Values estimated by a neural network for real and hypothetical materials

Mg3GeO5(103) (P4/nmm), from the bulk band edges by ML-DFT-HSE06 → ionization potential 7.04 eV
strontium cobalt vanadate (SrCo2V2O8) (I41/acd), (110)-oriented surface, from the bulk band edges by ML-DFT-r2SCAN → ionization potential 6.50 eV